ML-RPBE predicts that the (10-14) surface of CeZnGe (space group P63/mmc) has an adsorption energy of O by RPBE of -2.37 eV.
ML-r2SCAN gives the (201) surface of ZrTi3C4 (space group Cmmm) an adsorption energy of H2O by r2SCAN of -0.58 eV.
an ML model of the study of adsorption in HSE06 (starting from r²SCAN's structures) gives a (111)-oriented surface of GaSb2Te (space group P4/mmm) an adsorption energy of CO by HSE06 of -0.16 eV.
ML-r2SCAN gives a (331)-oriented surface of Fe2CuY (space group F-43m) an adsorption energy of C by r2SCAN of 1.27 eV.
an ML model of the study of adsorption in HSE06 (starting from r²SCAN's structures) gives a (0001)-oriented surface of KVNb2Si6N12 (space group P-62m) an adsorption energy of O by HSE06 of 2.21 eV.
ML-r2SCAN predicts that a (111)-oriented surface of Ba2Ga3Ge (space group Pmm2) has an adsorption energy of OH by r2SCAN of -1.53 eV.
ML-RPBE gives a (111)-oriented surface of VCr (space group Cmmm) an adsorption energy of C by RPBE of 0.83 eV.
ML-r2SCAN gives a (10-12)-oriented surface of Sc2TiB4S (space group P-6m2) an adsorption energy of S by r2SCAN of -3.24 eV.
an ML model of the study of adsorption in HSE06+D4 (starting from r²SCAN's structures) gives a (0001)-oriented surface of NaSc21Hg14N18 (space group R3) an adsorption energy of OH by HSE06+D4 of 0.35 eV.
ML-RPBE gives a (20-21)-oriented surface of Mo2CoAs3 (space group P6_3/mmc) an adsorption energy of N by RPBE of -0.02 eV.
an ML model of the study of adsorption in HSE06+D4 (starting from r²SCAN's structures) predicts that the (01-1) surface of Th6Ga4Ge12Ir13Au3 (space group P1) has an adsorption energy of CO by HSE06+D4 of -2.00 eV.
ML-RPBE predicts that a (20-21)-oriented surface of YIr6Si4 (space group P-6m2) has an adsorption energy of CO by RPBE of -2.25 eV.
ML-RPBE gives the (110) surface of Th3Ti3Sn4 (space group I-43d) an adsorption energy of OH by RPBE of -2.21 eV.
ML-RPBE predicts that a (100)-oriented surface of Y6Pd2C (space group P2_1/c) has an adsorption energy of H by RPBE of -0.90 eV.
ML-r2SCAN predicts that a (110)-oriented surface of Cu3AsCl4 (space group P-43m) has an adsorption energy of F by r2SCAN of 0.26 eV.
an ML model of the study of adsorption in HSE06+D4 (starting from r²SCAN's structures) predicts that the (11-20) surface of Cd2AlIn3Se8 (space group R-3m) has an adsorption energy of F by HSE06+D4 of -0.14 eV.